Surrogate-model predictions

{"formula": "rhombohedral PdCoO2(01-12) grown on orthorhombic Sr2Nb2O7(010)", "xc": "ML-predicted r2SCAN+rVV10", "remark": "this method failed a lab check: work of separation", "interface separation energy [J/m2]": 0.8}
{"formula": "Cmcm SrSn(111) on P-3m1 Sc2C(01-11)", "xc": "ML-predicted r2SCAN+rVV10", "interface separation energy [J/m2]": 1.54}
{"formula": "Sr(111) deposited on IrO2(101) (rutile structure)", "xc": "ML-predicted r2SCAN+rVV10", "remark": "this method has passed no lab check, and failed one on pairs that react", "work of interfacial separation per unit area [J/m2]": 3.16}
{"formula": "hcp Lu(10-10) grown on TiO2(112) [I4_1/amd]", "xc": "ML-predicted r2SCAN+rVV10", "remark": "this method failed a lab check: work of separation", "interface separation energy [J/m2]": 2.9}
{"formula": "I-42m V3S(110) on Fm-3m TbAs(100)", "xc": "ML-predicted r2SCAN+rVV10", "interface separation energy [J/m2]": 1.88}
{"formula": "orthorhombic Hf3AlN(001) grown on cubic SiGe(110)", "xc": "ML-predicted r2SCAN+rVV10", "remark": "this method failed a lab check: work of separation", "interface separation energy [J/m2]": 2.74}
{"formula": "tetragonal K2PtCl4(001) grown on tetragonal PbF4(001)", "xc": "ML-predicted r2SCAN+rVV10", "interface separation energy [J/m2]": 0.45}
{"formula": "cubic ThN(110) grown on hexagonal BaAg5(0001)", "xc": "ML-predicted r2SCAN+rVV10", "interface separation energy [J/m2]": 1.8}
{"formula": "Cmcm LaRh(010) on P63/mmc Be(0001)", "xc": "ML-predicted r2SCAN+rVV10", "interface separation energy [J/m2]": 2.22}
{"formula": "ZrSi2-type HfGe2(010) grown on trigonal ZrS2(0001)", "xc": "ML-predicted r2SCAN+rVV10", "remark": "this method failed a lab check: work of separation", "interface separation energy [J/m2]": 1.19}
{"formula": "rhombohedral InBO3(10-11) grown on rhombohedral IrF3(01-12)", "xc": "ML-predicted r2SCAN+rVV10", "interface separation energy [J/m2]": 1.37}
{"formula": "bcc Cr(110) grown on B2 TiRe(110)", "xc": "ML-predicted r2SCAN+rVV10", "interface separation energy [J/m2]": 5.23}
{"formula": "orthorhombic MgGeN2(010) grown on rhombohedral NaHF2(01-12)", "xc": "ML-predicted r2SCAN+rVV10", "interface separation energy [J/m2]": 0.9}
{"formula": "rhombohedral BiI3(01-12) grown on orthorhombic RuGa2(010)", "xc": "ML-predicted r2SCAN+rVV10", "interface separation energy [J/m2]": 1.02}
{"formula": "Fm-3m HgF2(110) on I4/mmm K2HgO2(001)", "xc": "ML-predicted r2SCAN+rVV10", "interface separation energy [J/m2]": 0.69}
{"formula": "hexagonal Hf5Si3(0001) grown on trigonal NiTe2(0001)", "xc": "ML-predicted r2SCAN+rVV10", "interface separation energy [J/m2]": 2.52}
{"formula": "fcc Cu(111) grown on trigonal Ni2In3(10-10)", "xc": "ML-predicted r2SCAN+rVV10", "interface separation energy [J/m2]": 2.7}
{"formula": "α2-Ti3Al(10-10) grown on fcc Co(111)", "xc": "ML-predicted r2SCAN+rVV10", "interface separation energy [J/m2]": 4.51}
{"formula": "cubic LaMg(110) grown on face-centered cubic Ag(100)", "xc": "ML-predicted r2SCAN+rVV10", "interface separation energy [J/m2]": 2.07}
{"formula": "hexagonal Hf(10-10) grown on hexagonal Dy(10-10)", "xc": "ML-predicted r2SCAN+rVV10", "interface separation energy [J/m2]": 2.76}
{"formula": "Ir(001) deposited on C-terminated Ti3AlC(111) (antiperovskite structure)", "xc": "ML-predicted r2SCAN+rVV10", "remark": "this method has passed no lab check, and failed one on pairs that react", "work of interfacial separation per unit area [J/m2]": 5.69}
{"formula": "P42/mnm ZnF2(100) on P63/m LaBr3(11-20)", "xc": "ML-predicted r2SCAN+rVV10", "interface separation energy [J/m2]": 0.26}
{"formula": "cubic V3Ge(100) grown on cubic CeO2(111)", "xc": "ML-predicted r2SCAN+rVV10", "remark": "this method failed a lab check: work of separation", "interface separation energy [J/m2]": 2.44}
{"formula": "hexagonal Ta3AlC2(0001) grown on orthorhombic ZrSi(111)", "xc": "ML-predicted r2SCAN+rVV10", "interface separation energy [J/m2]": 4.35}
{"formula": "Cmcm FeAl6(001) on Fm-3m Co(100)", "xc": "ML-predicted r2SCAN+rVV10", "interface separation energy [J/m2]": 4.45}
{"formula": "P-3m1 AgScSe2(10-12) on R-3m SmSI(0001)", "xc": "ML-predicted r2SCAN+rVV10", "interface separation energy [J/m2]": 0.28}
{"formula": "orthorhombic Hf3AlN(001) grown on rhombohedral RbDyO2(10-14)", "xc": "ML-predicted r2SCAN+rVV10", "remark": "this method failed a lab check: work of separation", "interface separation energy [J/m2]": 1.56}
{"formula": "hexagonal Sr(10-11) grown on bcc Cs(110)", "xc": "ML-predicted r2SCAN+rVV10", "interface separation energy [J/m2]": 0.32}
{"formula": "TiSi2(001) [Cmcm] grown on B27-TiB(001)", "xc": "ML-predicted r2SCAN+rVV10", "interface separation energy [J/m2]": 3.62}
{"formula": "Cmcm InI(010) on Fm-3m ZrO2(110)", "xc": "ML-predicted r2SCAN+rVV10", "interface separation energy [J/m2]": 0.67}
{"formula": "trigonal HfTe2(0001) grown on tetragonal NbP(101)", "xc": "ML-predicted r2SCAN+rVV10", "interface separation energy [J/m2]": 0.56}
{"formula": "Cc Cu2GeS3(010) on I-42d CuGaS2(110)", "xc": "ML-predicted r2SCAN+rVV10", "interface separation energy [J/m2]": 1.37}